| formula | symmetry | functional | remark | result |
|---|---|---|---|---|
| Fm-3m Ir2P(110) on Amm2 KNbO3(100), fit 2 | - | ML-r²SCAN+rVV10 with HSE06 band edges | this method failed a lab check | electron barrier height 0.23 eV |
| ordered Rb₀.₅K₀.₅Se | P6̄2m, hexagonal | ML-r²SCAN+rVV10 | - | E_form -1.09 eV per atom |
| ordered Cs₀.₅K₀.₅Cl₃ | P2/m, monoclinic | ML-r²SCAN+rVV10 | - | hole effective mass m_h* 4.1 m₀ |
| KSb₂Te₆As₃ | P2₁, monoclinic | ML-DFT-HSE06 | - | estimated band-gap energy 1.17 eV |